- Sc15Ni2Pt3La5 in #47: ML-r²SCAN universal anisotropy index A^U 0.261
- CsCaIrCl6 in P312: ML-r2SCAN+rVV10 estimated spin-orbit-corrected direct band-gap energy 2.39 eV
- K4Ni7P6O24 in #8: ML-r2SCAN+U energy separation to the next valence band of the same spin 0.025 eV
- InKO2 in #140: ML-r2SCAN+rVV10 shifted to the HSE06 gap direct optical absorption onset E_onset at 1 μm⁻¹ 3.33 eV
- GaCu2HfSc4 in #166: ML-r²SCAN Poisson's ratio 0.294
- Hf5Fe2Si2Rh9 in #123: ML-r²SCAN intensity reflection coefficient at 633 nm 50.2 %
- Ru6IrTi4Sr2 in #166: ML-r²SCAN current spin polarization 3 %
- RuCrVNb in #99: ML-r²SCAN first (lowest) plasmon energy 10.8 eV
- Pd15Ni3CoIn5 in #12: ML-r²SCAN bulk modulus divided by modulus of rigidity 2.97
- Au2RbCsI8O24 in #14: ML-r²SCAN linear pressure coefficient of E_g -4 meV/GPa
- Sc4GeAsSe2 in #10: ML-r²SCAN ε_2^inter(0.75 eV) 1.87
- LaY2Cr3Br3O12 in C2/m: ML-r²SCAN volumetric mass density 4.26 g/cm³
- CuMnSi2 in #129: ML-r²SCAN 400–700 nm absorption cross section per volume of a sphere in water in the small-particle limit 11.1 μm²/μm³
- RhPtO3 in #166: ML-r2SCAN+rVV10 intensity reflection coefficient at 450 nm 33.9 %
- BaMnP2O7 in P21/c: ML-HSE06 estimated E_g^dir 5.45 eV
- W(110) on ZrSi2(001) (C49 structure): ML-r2SCAN+rVV10 (remark: this method failed a lab check) equilibrium contact angle 86 °
- MgV5Mo8O28 in #2: ML-r2SCAN+U shifted to the HSE06 gap α_dir(589 nm) 17.2 per μm
- Hf4AlC2In in #187: ML-r²SCAN ħω_p (max) 4.91 eV
- V6Mo5Si in Immm: ML-r²SCAN real relative permittivity (n² − k²) at 633 nm -2.5
- PuSc5N4 in #87: ML-r²SCAN spectral width of the indefinite-permittivity range 0.000 eV
- IrLaGe in #62: ML-r²SCAN elastic tensor component C13 90 GPa
- SiPt11 in #71: ML-r²SCAN cohesive energy (E_coh) 5.72 eV per atom
- CuNiZrHf in #38: ML-r²SCAN mean interband ε″ (800–2500 nm) 46.4
- KNa3H4 in R-3: ML-r2SCAN+rVV10 estimated a_V (lowest direct gap) -1.84 eV